monoclinic MnAs₄O₁₂ (C2, No. 5) by ML-r2SCAN+U → hole mass 15.0 m_e
trigonal Al₂PbS₃ (P3̄1m, No. 162) by ML-DFT-r2SCAN → formation energy -0.98 eV/atom
Rb2MgAuAs (Cmcm) by ML-DFT-r2SCAN → shear modulus 10.1 GPa
amorphous Zn34Si29Ta19P18 oxide by ML-r2SCAN+rVV10 (remark: a learned potential made the glass) → Young's modulus 68 GPa
Mg11Sc10Al9ZnCu3Sn6 (Pma2), (010) surface by an ML model of the study of adsorption in HSE06 (starting from r2SCAN's structures) → adsorption energy of CH3 by HSE06 0.22 eV
triclinic Al₂SrGe₂O₈ (P1̄, No. 2), point defect Al_Ge by ML-DD-RSH-CAM (remark: further charges may be stable) → transition level above valence band (+1/0) 2.04 eV
PbRu on amorphous ZrO2 by ML-DFT-r2SCAN (remark: a learned potential made the glass; this method failed a lab check) → effective work function 4.20 eV
monoclinic Bi₃Na₄HSi₃O₁₄ (Cc, No. 9) by ML-DFT-HSE06 → estimated band gap 3.61 eV
tetragonal VSrH₂O (I4/mcm, No. 140) by ML-r2SCAN+rVV10 → estimated band gap 1.36 eV
ScPtSb(110)/YAlO₃(001) stack by ML-r2SCAN+rVV10 (remark: this method failed a lab check) → work of separation 1.58 J/m²
monoclinic Cd₂MgSe₃ (Cc, No. 9) by ML-DFT-r2SCAN → electronic permittivity 5.51
orthorhombic Mg₂CrO₅ (Cmcm, No. 63), (110) surface plane by ML-DFT-r2SCAN → ionization potential 6.60 eV